Formula & Space group & System & Theory & Remark & Result \\
\hline
Cu$_2$HgSnSe$_2$S$_2$ & No. 42 & V$_\text{Hg}$, in the growth that favours it most & ML-r2SCAN with HSE06 band edges & further charges may be stable & defect formation enthalpy with the Fermi energy at midgap 1.4 eV \\
Ag2GaAlS4 & I-4 & Mg on Ga's site, in the growth that favours it most & ML-r2SCAN with HSE06 band edges & further charges may be stable & defect formation enthalpy with the Fermi energy at midgap 0.1 eV \\
Zn$_4$BeS$_5$ & No. 119 & Li$_\text{Be}$, in the growth that favours it most & ML-r2SCAN with HSE06 band edges & further charges may be stable & defect formation enthalpy with the Fermi energy at midgap -0.4 eV \\
Pb$_3$TeNb$_2$O$_9$ & No. 8 & Fe$_\text{i}$, in the growth that favours it most & ML-r2SCAN with HSE06 band edges & further charges may be stable & defect formation enthalpy with the Fermi energy at midgap 1.3 eV \\
LiNiSbS3 & P212121 & Sb vacancy, in the growth that favours it most & ML-r2SCAN with HSE06 band edges & further charges may be stable & defect formation enthalpy with the Fermi energy at midgap 1.8 eV \\
CsMgTaO4 & I-4 & Al on Mg's site & an ML model of the study of a defect (r2SCAN, against HSE06's band edges, with one trapped carrier's self-interaction removed) & further charges may be stable & ΔE$_f$ of the defect at midgap under optimal growth conditions for its formation -1.2 eV \\
MgZnSe$_2$ & No. 122 & Li$_\text{Zn}$, in the growth that favours it most & ML-r2SCAN+rVV10 with HSE06 band edges & further charges may be stable & defect formation enthalpy with the Fermi energy at midgap 0.1 eV \\
Ba$_2$MgAl$_2$As$_4$ & No. 12 & Mg$_\text{Ba}$, in the growth that favours it most & ML-r2SCAN+rVV10 with HSE06 band edges & further charges may be stable & defect formation enthalpy with the Fermi energy at midgap 1.0 eV \\
Ga$_{11}$O$_{15}$N & No. 119 & V$_\text{Ga}$, in the growth that favours it most & ML-r2SCAN with HSE06 band edges & further charges may be stable & defect formation enthalpy with the Fermi energy at midgap 6.0 eV \\
K2In2O3Se & C2 & In on K's site, in the growth that favours it most & ML-r2SCAN+rVV10 with HSE06 band edges & further charges may be stable & defect formation enthalpy with the Fermi energy at midgap 0.4 eV \\
AlP & No. 186 & Mg$_\text{Al}$ & an ML model of the study of a defect (r2SCAN, against HSE06's band edges) & further charges may be stable & ΔE$_f$ of the defect at midgap under optimal growth conditions for its formation 0.6 eV \\
MgBeP4O12 & C2221 & Li on Be's site, in the growth that favours it most & ML-r2SCAN with HSE06 band edges & further charges may be stable & defect formation enthalpy with the Fermi energy at midgap -0.5 eV \\